Machine-learning estimates, not calculations

When interstitial Cu next to interstitial O in monoclinic ZrO2 is calculated with ML-predicted HSE06 (remark: shallow levels aren't counted), the E(-1/-3) − E_VBM is 4.97 eV. When a complex of carbon in place of one oxygen atom and tungsten substituting for hafnium in monoclinic HfO2 [P21/c] is calculated with surrogate HSE06 (remark: shallow levels aren't counted), the transition level for +4/0 relative to the VBM is 2.34 eV. When the Lu_Al-C_i pair in θ-Al2O3 is calculated with ML-predicted HSE06 (remark: shallow levels aren't counted), the transition level above valence band (+2/+1) is 1.7 eV. We ran ML-HSE06 on the Re_Mg-Ti_Mg pair in MgO [Fm-3m] (remark: shallow levels aren't counted) and found that its energy of the +3/+2 transition above the valence band top is 3.05 eV. We ran surrogate HSE06 on N on O's site next to interstitial Co in HfZrO4 [Pc] (an ordered alloy) (remark: shallow levels aren't counted) and found that its energy of the -1/-2 transition above the valence band top is 5.06 eV. We ran ML-estimated HSE06 on the Mn interstitial and the Ba_Cd substitutional defect on neighbouring sites in zinc-blende CdTe (remark: shallow levels aren't counted) and found that its location of ε(+2/+1) above the valence band edge is 0.37 eV. We ran estimated HSE06 on Ag at a Zn site next to an extra, interstitial Mn atom in wurtzite ZnO [P63mc] (remark: shallow levels aren't counted) and found that its location of ε(+2/+1) above the valence band edge is 1.08 eV. When the C_O-Sb_Ga complex in β-Ga2O3 [C2/m] is calculated with ML-estimated HSE06 (remark: shallow levels aren't counted), the transition level above valence band (+6/+2) is 1.66 eV.